These calculated values have been blurred a little, so none is exact

With approximate HSE06, we obtain for a hafnium–oxygen divacancy (V(Hf)–V(O)) in monoclinic HfO2 (remark: the host may rearrange around v_Hf–v_O(0)) an E(2−/0) - E_VBM of 1.62 eV.